Machine-learning estimates, not calculations

{"formula": "TbMg(110) (Pm-3m) grown on LiTl(110) (Pm-3m)", "xc": "ML-predicted r2SCAN+rVV10", "work of separation per unit area [J/m2]": 1.44}
{"formula": "Fm-3m Ag(110) on R3m InSe(0001)", "xc": "ML-predicted r2SCAN+rVV10", "remark": "this method failed a lab check: work of separation", "work of separation per unit area [J/m2]": 0.62}